Estimates for ideal, clean interfaces

When the B20 PdGa(100)/cubic MgAg(110) interface is calculated with ML-r2SCAN+rVV10, the work of separation is 2.3 J/m².
We ran ML-r2SCAN+rVV10 on the α-GaGeTe(0001)/hexagonal Sc2O2S(0001) interface and found that its work of separation is 0.3 J/m².
When the β-W(100)/tetragonal TaO2(100) interface is calculated with ML-r2SCAN+rVV10, the work of separation is 2.7 J/m².
We ran ML-r2SCAN+rVV10 on the hexagonal Ti(0001)/orthorhombic Ca2SiO4(010) interface (remark: this method failed a lab check: work of separation) and found that its work of separation is 1.5 J/m².
When the TaN(11-20) (P-6m2)/AuCu3-type TmIn3(111) interface is calculated with ML-r2SCAN+rVV10, the work of separation is 2.8 J/m².
When the tetragonal TaO2(101)/rhombohedral Ba3As2O8(0001) interface is calculated with ML-r2SCAN+rVV10 (remark: this method failed a lab check: work of separation), the work of separation is 0.5 J/m².
When the tetragonal NbP(001)/cubic SrCl2(111) interface is calculated with ML-r2SCAN+rVV10 (remark: this method failed a lab check: work of separation), the work of separation is 0.8 J/m².
We ran ML-r2SCAN+rVV10 on Pm-3m YbPd(111) on Fddd TiGe2(001) and found that its work of separation is 2.7 J/m².